Ta2O5 (P21/m), F on O's site; ML-DD-RSH-CAM (remark: further charges may be stable); donor level (+/0) above E_v 5.18 eV
In4AsP3 (Amm2), selenium-for-phosphorus substitution (SeP); ML-r2SCAN+rVV10 with HSE06 band edges (remark: further charges may be stable); donor level (+/0) above E_v 1.09 eV